Rough figures, taken from calculations and perturbed at random

Compound; Symmetry; Case; Method; Remark; Result
HfO2; Pca21; Ti on Hf's site next to Y on Hf's site; approximate DFT-HSE06; -; transition level above valence band (-1/-2) 4.25 eV
alpha-GaN; -; manganese–lithium complex (Mn_Ga–Li_i); approximate DFT-HSE06; -; transition level above valence band (+2/+1) -0.02 eV
corundum Al2O3; R-3c, #167; Au_i diffusion, 1- charge state; approximate DFT-r2SCAN; In r2SCAN a form with the displaced host atom further from the guest, or the host further rearranged, lies up to 0.1 eV below the lowest compact form; migration barrier (in all three dimensions) 1.03 eV
zinc-blende BN; -; hydrogen–hydrogen complex (H_i–H_i); approximate DFT-HSE06; -; binding energy (positive if they attract) (H_i(+1) + H_i(+1) → H_i–H_i(+2)) -0.24 eV
2H-MoS2; P63/mmc, #194; niobium–selenium complex (Nb_Mo–Se_S); approximate DFT-HSE06; -; binding energy (positive if they attract) (Nb_Mo(-1) + Se_S(0) → Nb_Mo–Se_S(-1)) -0.26 eV
4H-SiC; P63mc, #186; nitrogen–nitrogen complex (N_C–N_C); approximate DFT-HSE06; -; binding energy (positive if they attract) (Fermi level at mid-gap) -0.44 eV
wurtzite AlN; P63mc, #186; sulfur–scandium complex (S_N–Sc_Al); approximate DFT-HSE06; -; transition level above valence band (+1/0) 4.96 eV
zinc-blende GaAs; -; sulfur–sulfur complex (S_As–S_As); approximate DFT-HSE06; the host may rearrange around S_As–S_As(0); transition level above valence band (+2/0) 0.86 eV
ZnGaInO4; P2/m, #10; tungsten–oxygen complex (W_In–O_i), ordered alloy phase; approximate DFT-HSE06; the host may rearrange around W_In–O_i(0); binding energy (positive if they attract) (between neutral defects) 2.32 eV
diamond cubic Si; Fd-3m, #227; bismuth–antimony complex (Bi_Si–Sb_Si); approximate DFT-HSE06; -; transition level above valence band (+1/0) 1.07 eV
β-Si3N4; -; substitutional carbon impurity at the silicon site; approximate DFT-HSE06; -; transition level above valence band (+1/0) 0.8 eV
bulk 2H-WS2; P63/mmc, #194; Mn_i diffusion, neutral charge state, unpaired electrons: 3; approximate DFT-HSE06; In r2SCAN, at the highest saddle, 1.0 electrons are in levels that lie above the host's conduction edge or under 0.15 eV below it, so they may be the host's, and the defect may not hold this charge there; migration barrier (within the (0 0 1) plane) 0.78 eV
ZrHfO4; Pc, #7; silicon–tungsten complex (Si_Hf–W_Hf), ordered alloy phase; approximate DFT-HSE06; "some electrons of Si_Hf–W_Hf(-6) may be the host's own; Si_Hf–W_Hf(-6) may not be converged; the host may rearrange around Si_Hf–W_Hf(-6); some electrons of Si_Hf(-2) may be the host's own; some electrons of W_Hf(-4) may be the host's own"; binding energy (positive if they attract) (Si_Hf(-2) + W_Hf(-4) → Si_Hf–W_Hf(-6)) -0.54 eV
WC-type TaN; P-6m2, #187; diffusion of tantalum-site indium via tantalum vacancies; approximate DFT-r2SCAN; -; migration barrier (within the (0 0 1) plane) 3.88 eV
diamond-cubic C; Fd-3m, #227; Ca_i diffusion, 2+ charge state, unpaired electrons: 2; approximate DFT-r2SCAN; "In r2SCAN a form with the displaced host atom further from the guest, or the host further rearranged, lies up to 0.6 eV below the lowest compact form; If the spin changes on the way, to 0 unpaired electrons, the barrier in r2SCAN could be as low as 2.29 eV, or lower if opposite spins part; If the spin changes on the way, to 0 unpaired electrons, the barrier in HSE06 could be as low as 2.50 eV, or lower if opposite spins part"; migration barrier (in all three dimensions) 2.87 eV
beta-Ga2O3; -; sulfur–vacancy complex (S_O–V_Ga); approximate DFT-HSE06; "S_O–v_Ga(+5) may not be converged; S_O–v_Ga(+3) can rearrange into a lower defect; S_O–v_Ga can rearrange into a lower defect"; transition level above valence band (+5/+3) 1.13 eV
c-In2O3; -; magnesium–nitrogen complex (Mg_In–N_O); approximate DFT-HSE06; -; binding energy (positive if they attract) (between neutral defects) 1.32 eV
monoclinic ZrO2; P21/c, #14; Na_i diffusion, 1+ charge state; approximate DFT-r2SCAN; -; migration barrier (within the (-1 0 2) plane) 1.97 eV
cubic InP; F-43m, #216; silicon–vacancy complex (Si_In–V_P); approximate DFT-HSE06; at or just beyond a band edge in HSE06; transition level below conduction band (0/-1) -0.87 eV
Si2N2O; Cmc21; Fe migration by the interstitial mechanism, orthorhombic, charge 0, unpaired electrons: 2; approximate DFT-r2SCAN; -; migration barrier (along [0 0 1]) 0.29 eV
quartz (SiO2); P3221, #154; arsenic–sulfur complex (As_Si–S_O); approximate DFT-HSE06; -; transition level above valence band (0/-1) 4.42 eV
zinc-blende ZnSe; F-43m, #216; diffusion of zinc-site cadmium via zinc vacancies, 2- charge state; approximate DFT-HSE06; -; migration barrier (in all three dimensions) 1.8 eV
hexagonal La2O3; P-3m1, #164; Au_i diffusion, 1+ charge state; approximate DFT-r2SCAN; -; migration barrier (within the (0 0 1) plane) 0.2 eV
zincite (ZnO); -; aluminum–vacancy complex (Al_Zn–V_Zn); approximate DFT-HSE06; -; binding energy (positive if they attract) (Al_Zn(+1) + v_Zn(-1) → Al_Zn–v_Zn(0)) 0.81 eV
tetragonal SnO; -; gallium–vacancy complex (Ga_Sn–V_O); approximate DFT-HSE06; -; transition level below conduction band (+1/-1) 0.24 eV
anatase TiO2; I41/amd, #141; diffusion of titanium-site tantalum via titanium vacancies, 3- charge state; approximate DFT-HSE06; The r2SCAN search in 96 sites also met a path whose top is at only about 2.3 eV; migration barrier (along [1 0 0]) 2.82 eV
rock-salt MgO; Fm-3m, #225; Fe_i diffusion, neutral charge state, unpaired electrons: 2; approximate DFT-r2SCAN; -; migration barrier (in all three dimensions) 0.65 eV
cubic GaSb; -; antimony vacancy; approximate DFT-HSE06; "v_Sb can rearrange into a lower defect; at or just beyond a band edge in HSE06"; transition level above valence band (+3/+1) -0.27 eV
YF3; Pnma; Ti migration by the interstitial mechanism, orthorhombic, charge +4; approximate DFT-HSE06; -; migration barrier (along [0 1 0]) 1.09 eV
wurtzite BeO; P63mc; vacancy of Be next to a vacancy of Be; approximate DFT-HSE06; "v_Be–v_Be(-3) may not be converged; v_Be–v_Be can rearrange into a lower defect"; transition level above valence band (-2/-3) 2.74 eV